# Machine-learning estimates for materials that may not exist

Calculations on VO(PO4) (Cc) with ML-r2SCAN yield a total (electronic + ionic) dielectric constant of 12.5. With ML-r2SCAN+rVV10 with HSE06 band edges, we obtain for Ti2AlC(0001) (P6_3/mmc)/Li3PO4(101) (Pnma) (remark: this method failed a lab check) an electron injection barrier of 2.23 eV.